Compound, Space group, Functional, Predicted band gap [eV]
As3S4Y8, C2/m, ML-HSE, 0.00
C19H18N2O, Cc, ML-HSE, 3.80
As2MgO6, C2/c, ML-HSE, 5.06
IPo2, Pnma, ML-HSE, 0.24